Learned estimates of DFT results for possibly hypothetical materials (not calculations):

With ML-r2SCAN+rVV10, we obtain for Rb20Ge2As3P5Au10 (space group P21/c) (remark: without LO-TO splitting) a highest zone-center phonon of 337 cm⁻¹.